{"compound": "Li2Y6N7", "space_group": "R-3m, no. 166", "method": "ML-r2SCAN meta-GGA", "bulk modulus −V(∂P/∂V) [GPa]": 141}
{"compound": "La12Ni6Ge", "space_group": "Im-3, no. 204", "method": "ML-r2SCAN meta-GGA", "bulk modulus −V(∂P/∂V) [GPa]": 40}
{"compound": "InGa2NiAg7W", "space_group": "P4/mmm, no. 123", "method": "ML-r2SCAN meta-GGA", "bulk modulus −V(∂P/∂V) [GPa]": 109}
{"compound": "Nb2RhGe2", "space_group": "C2/m, no. 12", "method": "ML-r2SCAN meta-GGA", "bulk modulus −V(∂P/∂V) [GPa]": 192}
{"compound": "AgCr2F7", "space_group": "Pnma, no. 62", "method": "ML-r2SCAN meta-GGA", "bulk modulus −V(∂P/∂V) [GPa]": 63}
{"compound": "Sc3Ca4Ge4", "space_group": "Immm, no. 71", "method": "ML-r2SCAN meta-GGA", "bulk modulus −V(∂P/∂V) [GPa]": 53}
{"compound": "RaMo(PO4)2", "space_group": "P-1, no. 2", "method": "ML-r2SCAN+U", "bulk modulus −V(∂P/∂V) [GPa]": 54}
{"compound": "Eu3Ti4AuSO6", "space_group": "R3m, no. 160", "method": "ML-r2SCAN meta-GGA", "bulk modulus −V(∂P/∂V) [GPa]": 123}